Approximate values from a learned model for real and hypothetical materials (not first-principles results).

Within ML-r2SCAN+rVV10, F12H14O4Se in I41/acd is found to have an effective mass (holes) of 19.3 m₀.

Within ML-r2SCAN+rVV10, Rb2UTe2Se in C2/m is found to have an effective mass (holes) of 4.7 m₀.